Estimated by a model fitted to DFT

## P4/mmm MnAl(001) on Im-3 IrAs3(100)
surrogate r²SCAN+rVV10 results
remark: this method failed a lab check: work of separation
work of separation: 2.92 J/m²